Predictions of a model fitted to DFT for possibly hypothetical materials

When La₃Pt₃Si₂ (space group Cmcm) is calculated with ML-r²SCAN, the rms Fermi velocity is 3.0 ×10⁵ m/s. When YScCr₂B₈ (space group P1) is calculated with ML-r²SCAN, the rms Fermi velocity is 1.9 ×10⁵ m/s. We ran ML-r²SCAN on Y₃Pt₂As₄ (space group C2/m) and found that its rms Fermi velocity is 5.0 ×10⁵ m/s. We ran ML-r²SCAN on BaYAl₃ZnCo₂ (space group P4/mmm) and found that its rms Fermi velocity is 3.6 ×10⁵ m/s. We ran ML-r²SCAN on In₈Ga₃Sn₄ (space group P4₂/m) and found that its rms Fermi velocity is 9 ×10⁵ m/s. We ran ML-r2SCAN+rVV10 on Mg₅BiHf₂ (space group Immm) and found that its rms Fermi velocity is 5.0 ×10⁵ m/s. We ran ML-r²SCAN on Ti₂GeAsS₂ (space group Pmna) and found that its rms Fermi velocity is 3.5 ×10⁵ m/s. We ran ML-r²SCAN on SrZr₂V₂O (space group P4/mmm) and found that its rms Fermi velocity is 2.6 ×10⁵ m/s. When Nd₇Se₈ (space group Fm3̄m) is calculated with ML-r2SCAN+rVV10, the rms Fermi velocity is 7.0 ×10⁵ m/s. When Pb₂GaPt₅ (space group Amm2) is calculated with ML-r²SCAN, the rms Fermi velocity is 4.8 ×10⁵ m/s. We ran ML-r²SCAN on Sr₂Cu₃ZnSb₄ (space group P4̄m2) and found that its rms Fermi velocity is 11 ×10⁵ m/s. When SnBe₅ (space group F4̄3m) is calculated with ML-r²SCAN, the rms Fermi velocity is 9 ×10⁵ m/s. We ran ML-r²SCAN on YAlRe₄Sn (space group Pmmm) and found that its rms Fermi velocity is 3.7 ×10⁵ m/s. We ran ML-r²SCAN on YMg₂In₃ (space group P4/mmm) and found that its rms Fermi velocity is 8 ×10⁵ m/s. We ran ML-r²SCAN on Mg8RhGe2 (space group C2/m) and found that its rms Fermi velocity is 5.9 ×10⁵ m/s. When Si2NiAs2Pt13 (space group P1) is calculated with ML-r²SCAN, the rms Fermi velocity is 3.0 ×10⁵ m/s.